# Values estimated by a neural network for materials that may not exist

[ML-DFT (r2SCAN)] Hf4PtP (P4/mcc), Pt_Hf–Hf_Pt double antisite, charge: 0: energy required to interchange two atoms on nearby lattice sites = 2.54 eV